ML-r²SCAN gives the Ta-Co-Pd compound TaCoPd2 [Amm2] a product of resistivity and electron mean free path along the least favourable axis of 52 ×10⁻¹⁶ Ω m².
ML-r²SCAN predicts that TaPtZn2 [P4mm] has a product of resistivity and electron mean free path along the least favourable axis of 15.4 ×10⁻¹⁶ Ω m².
ML-r²SCAN gives the Sc-Fe-Co compound Sc6FeCo [I4/mmm] a product of resistivity and electron mean free path along the least favourable axis of 33.9 ×10⁻¹⁶ Ω m².
ML-r²SCAN predicts that the Zn-Mg compound Zn2Mg [C2/m] has a product of resistivity and electron mean free path along the least favourable axis of 13.4 ×10⁻¹⁶ Ω m².
ML-r²SCAN predicts that Mn2Zn7SnGeRu4 [C2] has a product of resistivity and electron mean free path along the least favourable axis of 45.5 ×10⁻¹⁶ Ω m².
ML-r²SCAN gives Ti7MnNi2Sb14Pt49 [P3m1] a product of resistivity and electron mean free path along the least favourable axis of 69 ×10⁻¹⁶ Ω m².
ML-r²SCAN predicts that Ag12Co5Al15CaBa3 [Cm] has a product of resistivity and electron mean free path along the least favourable axis of 56 ×10⁻¹⁶ Ω m².
ML-r²SCAN gives ordered MoGe1.5Si0.5 [P4mm] a product of resistivity and electron mean free path along the least favourable axis of 76 ×10⁻¹⁶ Ω m².
ML-r²SCAN predicts that Sc2Zr3Ga4 [P21/c] has a product of resistivity and electron mean free path along the least favourable axis of 46.1 ×10⁻¹⁶ Ω m².
ML-r²SCAN predicts that the Ti-Co-Pd-Pb compound Ti14Co4Pd7Pb [P-3m1] has a product of resistivity and electron mean free path along the least favourable axis of 36.2 ×10⁻¹⁶ Ω m².
ML-r²SCAN gives the aluminum iridium oxide Al2IrO6 [P-31m] a product of resistivity and electron mean free path along the least favourable axis of 107 ×10⁻¹⁶ Ω m².
ML-r²SCAN predicts that the lanthanum platinum gallium antimonide La2Pt4Ga3Sb [P-4m2] has a product of resistivity and electron mean free path along the least favourable axis of 62 ×10⁻¹⁶ Ω m².
ML-r²SCAN predicts that the calcium palladium phosphide Ca2Pd2P [Immm] has a product of resistivity and electron mean free path along the least favourable axis of 237 ×10⁻¹⁶ Ω m².
ML-r²SCAN predicts that Pd8Ge2Te [C2/m] has a product of resistivity and electron mean free path along the least favourable axis of 21.1 ×10⁻¹⁶ Ω m².
ML-r²SCAN predicts that the platinum silver boride Pt2AgB [I-4] has a product of resistivity and electron mean free path along the least favourable axis of 23.7 ×10⁻¹⁶ Ω m².
ML-r²SCAN predicts that OAu8 [I4/mmm] has a product of resistivity and electron mean free path along the least favourable axis of 17.5 ×10⁻¹⁶ Ω m².
ML-r²SCAN gives Pd3Ag2Bi [P-3m1] a product of resistivity and electron mean free path along the least favourable axis of 16.2 ×10⁻¹⁶ Ω m².
ML-r²SCAN predicts that the Li-Al-Zn-Co compound Li6Al5Zn5Co8 [I-4m2] has a product of resistivity and electron mean free path along the least favourable axis of 40.7 ×10⁻¹⁶ Ω m².
ML-r²SCAN gives the yttrium neptunium nitride Y2NpN3 [P2_1] a product of resistivity and electron mean free path along the least favourable axis of 119 ×10⁻¹⁶ Ω m².
ML-r²SCAN gives the strontium silver germanide Sr2Ag7Ge [P-4m2] a product of resistivity and electron mean free path along the least favourable axis of 33.4 ×10⁻¹⁶ Ω m².
ML-r²SCAN gives Y2LuMgO [P4/mmm] a product of resistivity and electron mean free path along the least favourable axis of 19.4 ×10⁻¹⁶ Ω m².
ML-r²SCAN predicts that AuTi4C2N [R-3m] has a product of resistivity and electron mean free path along the least favourable axis of 24.7 ×10⁻¹⁶ Ω m².
ML-r²SCAN predicts that the Ta-Ni-Rh compound TaNiRh [I4mm] has a product of resistivity and electron mean free path along the least favourable axis of 29.0 ×10⁻¹⁶ Ω m².
ML-r²SCAN gives the Sc-Ga-Zn compound ScGa4Zn3 [R-3m] a product of resistivity and electron mean free path along the least favourable axis of 18.1 ×10⁻¹⁶ Ω m².
ML-r2SCAN+rVV10 predicts that the manganese chromium telluride MnCr4Te8 [R-3m] has a product of resistivity and electron mean free path along the least favourable axis of 51 ×10⁻¹⁶ Ω m².
ML-r²SCAN gives the Ca-Sc-Fe-Co compound Ca2Sc12Fe5Co5 [Pmmm] a product of resistivity and electron mean free path along the least favourable axis of 72 ×10⁻¹⁶ Ω m².
ML-r²SCAN predicts that Y4RhSe2S [P2/m] has a product of resistivity and electron mean free path along the least favourable axis of 28.7 ×10⁻¹⁶ Ω m².
ML-r²SCAN predicts that the niobium tin nitride NbSn2N3 [Immm] has a product of resistivity and electron mean free path along the least favourable axis of 69 ×10⁻¹⁶ Ω m².
ML-r²SCAN predicts that the Ca-Co-Cu compound Ca4CoCu2 [C2/m] has a product of resistivity and electron mean free path along the least favourable axis of 44.8 ×10⁻¹⁶ Ω m².
ML-r²SCAN predicts that the Zr-Nb compound ZrNb8 [P-31m] has a product of resistivity and electron mean free path along the least favourable axis of 7.3 ×10⁻¹⁶ Ω m².
ML-r²SCAN predicts that Zr2Ni4ZnAg [P-3m1] has a product of resistivity and electron mean free path along the least favourable axis of 16.2 ×10⁻¹⁶ Ω m².
ML-r²SCAN gives the holmium titanium germanide HoTiGe [P4/nmm] a product of resistivity and electron mean free path along the least favourable axis of 71 ×10⁻¹⁶ Ω m².